Learned estimates of DFT results (not calculations)

ML-r2SCAN+rVV10 run on glassy Nb2O5-GeO2 (molar ratio 73.9:26.1) (remark: a learned potential made the glass) finished: formation energy per atom (E_form) = -2.68 eV/atom
ML-r2SCAN+rVV10 run on amorphous Zr50Si44Mg6 oxide (remark: a learned potential made the glass) finished: formation energy per atom (E_form) = -3.29 eV/atom
ML-r2SCAN+rVV10 run on glassy SiO2-ZrO2-B2O3 (molar ratio 72.6:22.1:5.3) (remark: a learned potential made the glass) finished: formation energy per atom (E_form) = -3.05 eV/atom
ML-r2SCAN+rVV10 run on glassy HfO2-doped SiO2 (17 mol% HfO2) (remark: a learned potential made the glass) finished: formation energy per atom (E_form) = -3.07 eV/atom
ML-r2SCAN+rVV10 run on glassy Te28Se27Ni25Sb20 (remark: a learned potential made the glass) finished: formation energy per atom (E_form) = -0.16 eV/atom
ML-r2SCAN+rVV10 run on glassy Y2O3-HfO2-Nb2O5 (molar ratio 57.3:38.7:4) (remark: a learned potential made the glass) finished: formation energy per atom (E_form) = -3.77 eV/atom
ML-r2SCAN+rVV10 run on amorphous In57Sr22Ga21 oxide (remark: a learned potential made the glass) finished: formation energy per atom (E_form) = -2.08 eV/atom
ML-r2SCAN+rVV10 run on glassy Al2O3-MgO-HfO2-Nb2O5 (molar ratio 40:35.7:21.4:2.9) (remark: a learned potential made the glass) finished: formation energy per atom (E_form) = -3.24 eV/atom
ML-r2SCAN+rVV10 run on amorphous Ge64Se36 (remark: a learned potential made the glass) finished: formation energy per atom (E_form) = -0.01 eV/atom
ML-r2SCAN+rVV10 run on amorphous C39Si44N7H10 at 2.098 g/cm³ (remark: a learned potential made the glass) finished: formation energy per atom (E_form) = 0.15 eV/atom
ML-r2SCAN+rVV10 run on amorphous Ge20Ga20Zr24Se36 (remark: a learned potential made the glass) finished: formation energy per atom (E_form) = -0.65 eV/atom
ML-r2SCAN+rVV10 run on glassy Si41Se33Ge26 (remark: a learned potential made the glass) finished: formation energy per atom (E_form) = -0.05 eV/atom